CrCu2Li2O6 (C2/m, no. 12)
functional: ML-r²SCAN
remark: without LO-TO splitting
highest Γ-point phonon frequency: 673 cm^-1

MnNaS6SiV2 (C2/m, no. 12)
functional: ML-r2SCAN+rVV10
remark: without LO-TO splitting
highest Γ-point phonon frequency: 445 cm^-1

BGe3Zr5 (P6_3/mcm, no. 193)
functional: ML-r²SCAN
remark: without LO-TO splitting
highest Γ-point phonon frequency: 538 cm^-1

AlF5Tl2 (Cmcm, no. 63)
functional: ML-r²SCAN
remark: without LO-TO splitting
highest Γ-point phonon frequency: 628 cm^-1

Ca3LiNi8O16 (P1, no. 1)
functional: ML-r²SCAN
remark: without LO-TO splitting
highest Γ-point phonon frequency: 671 cm^-1

Mg2Ti3O8 (C2/m)
functional: ML-r²SCAN
remark: without LO-TO splitting
highest Γ-point phonon frequency: 715 cm^-1

ClRhSe (P3m1, no. 156)
functional: ML-r2SCAN+rVV10
remark: without LO-TO splitting
highest Γ-point phonon frequency: 288 cm^-1

M′-O4SmTa
functional: ML-HSE
remark: without LO-TO splitting
highest Γ-point phonon frequency: 826 cm^-1